Machine-learning estimates, not calculations

When tetragonal Nb₅Se₄(110) covered by cubic La(111) is calculated with surrogate r2SCAN+rVV10, the ideal work of separation (W_sep) is 2 J/m^2.

When Fm-3m InTe(100) on Fm-3m Pt(110) is calculated with surrogate r2SCAN+rVV10, the ideal work of separation (W_sep) is 2.5 J/m^2.

We ran surrogate r2SCAN+rVV10 on tetragonal K₂PtCl₄(100) covered by tetragonal Nb₄O₅(101) (remark: this method failed a lab check: work of separation) and found that its ideal work of separation (W_sep) is 1 J/m^2.

We ran surrogate r2SCAN+rVV10 on ZrSiO₄(101) covered by Na(110) (remark: this method failed a lab check: a work of adhesion's change between two substrates) and found that its separation work is 1 J/m^2.

When fcc Cu(110) covered by orthorhombic ScGe(111) is calculated with surrogate r2SCAN+rVV10, the ideal work of separation (W_sep) is 2.4 J/m^2.

When P42/mnm IrO2(101) on Fd-3m HfW2(111) is calculated with surrogate r2SCAN+rVV10, the ideal work of separation (W_sep) is 6.2 J/m^2.

We ran surrogate r2SCAN+rVV10 on Li₂CO₃(001) covered by TiN(001) (remark: this method failed a lab check: a work of adhesion's change between two substrates) and found that its separation work is 0.5 J/m^2.

When Im-3m W(100) on I41/amd MoB(001) is calculated with surrogate r2SCAN+rVV10, the ideal work of separation (W_sep) is 6.3 J/m^2.

When α-MoGe₂(001) covered by hexagonal Mo₂GaC(10-12) is calculated with surrogate r2SCAN+rVV10, the ideal work of separation (W_sep) is 3.1 J/m^2.

When Fm-3m ErSb(100) on Fm-3m Au(110) is calculated with surrogate r2SCAN+rVV10, the ideal work of separation (W_sep) is 1.9 J/m^2.

We ran surrogate r2SCAN+rVV10 on cubic SrTiO₃(100) covered by defect chalcopyrite ZnIn₂Se₄(100) and found that its ideal work of separation (W_sep) is 0.3 J/m^2.

We ran surrogate r2SCAN+rVV10 on Ag(111) on ZrO2(110) (polar orthorhombic hafnia structure) (remark: this method failed a lab check: a work of adhesion's change between two substrates) and found that its separation work is 0.9 J/m^2.

We ran surrogate r2SCAN+rVV10 on hexagonal NbAu₂(10-10) covered by hexagonal ZrB₂(0001) and found that its ideal work of separation (W_sep) is 6.3 J/m^2.

When Nb₂O₅(100) covered by Ce(111) is calculated with surrogate r2SCAN+rVV10 (remark: this method failed a lab check: a work of adhesion's change between two substrates), the separation work is 2.7 J/m^2.

When cubic LaSe(100) covered by MAX-phase V₂GaC(10-10) is calculated with surrogate r2SCAN+rVV10, the ideal work of separation (W_sep) is 1.3 J/m^2.

When orthorhombic SrSi₆N₈(110) covered by δ-ZnCl₂(100) is calculated with surrogate r2SCAN+rVV10, the ideal work of separation (W_sep) is 1.8 J/m^2.

When cubic FeSi(100) covered by tetragonal HgCdTe₂(001) [zincblende (100)] is calculated with surrogate r2SCAN+rVV10, the ideal work of separation (W_sep) is 1.4 J/m^2.

When zinc blende-structured SiC(110) covered by Re(0001) is calculated with surrogate r2SCAN+rVV10 (remark: this method failed its lab check), the separation work is 4 J/m^2.

When kesterite Cu₂ZnSnS₄(100) covered by hexagonal Ta₅N₆(10-10) is calculated with surrogate r2SCAN+rVV10 (remark: this method failed a lab check: work of separation), the ideal work of separation (W_sep) is 2.3 J/m^2.

When cubic Mo₃Ge(111) covered by bcc Cr(100) is calculated with surrogate r2SCAN+rVV10, the ideal work of separation (W_sep) is 4.1 J/m^2.

We ran surrogate r2SCAN+rVV10 on chalcopyrite AgGaTe₂(101) covered by β-WP₂(010) (remark: this method failed a lab check: work of separation) and found that its ideal work of separation (W_sep) is 0.6 J/m^2.

We ran surrogate r2SCAN+rVV10 on tetragonal BaMoO₄(001) covered by α-Pt₂Si(100) (remark: this method failed a lab check: work of separation) and found that its ideal work of separation (W_sep) is 0.6 J/m^2.

When cubic CdSe(111)A covered by trigonal CaI₂(0001) is calculated with surrogate r2SCAN+rVV10, the ideal work of separation (W_sep) is 0.2 J/m^2.

We ran surrogate r2SCAN+rVV10 on tetragonal SrTiN₂(001) covered by tetragonal Bi₂OS₂(001) and found that its ideal work of separation (W_sep) is 0.9 J/m^2.

When Al(111) on Mo2C(111) (ζ-Fe2N structure) is calculated with surrogate r2SCAN+rVV10 (remark: this method has passed no lab check, and failed one on pairs that react), the separation work is 3.3 J/m^2.

When cubic GaSb(110) covered by orthorhombic YGe(010) is calculated with surrogate r2SCAN+rVV10 (remark: this method failed a lab check: work of separation), the ideal work of separation (W_sep) is 1.3 J/m^2.

We ran surrogate r2SCAN+rVV10 on cubic MgPd(110) covered by hexagonal La₁₀Si₈O₃(10-10) and found that its ideal work of separation (W_sep) is 2 J/m^2.

We ran surrogate r2SCAN+rVV10 on VB(111) covered by Cu₃Au(111) (remark: this method has passed no lab check, and failed one on pairs that react) and found that its separation work is 3.3 J/m^2.

We ran surrogate r2SCAN+rVV10 on delafossite PtCoO₂(01-12) covered by cubic Ir(111) and found that its ideal work of separation (W_sep) is 2.9 J/m^2.

When P-3m1 PdTe2(0001) on P21/m Ta2Se3(10-1) is calculated with surrogate r2SCAN+rVV10, the ideal work of separation (W_sep) is 0.4 J/m^2.

We ran surrogate r2SCAN+rVV10 on fcc Au(100) covered by cubic CoSi₂(111) and found that its ideal work of separation (W_sep) is 2.6 J/m^2.

When rutile IrO₂(110) covered by cubic Laves phase ScNi₂(110) is calculated with surrogate r2SCAN+rVV10, the ideal work of separation (W_sep) is 4.4 J/m^2.